Estimates, from a fitted model

Columns: ML-estimated electrical resistivity [μΩ-cm]; ML-estimated heat of formation [eV/atom]; ML-estimated highest phonon frequency [cm-1]; ML-estimated incompressibility [GPa]
Sr3SiSn: 170 -0.61 245 34.6
Mn2Ge3: 170 -0.11 280 93
Dy2Ni5Si5Sn4: 31 -0.52 363 119
SnEu2Sb2 [Immm, No. 71]: 220 -0.94 150 41.7
Fe2Ge: 130 -0.08 299 155
Ba0.8La0.2: 76 0.00 94.9 11.0
Na2Al4SrSi4: 450 -0.25 411 51
GePd2: 28 -0.55 246 158
ScNb6Sn6: 130 -0.36 297 126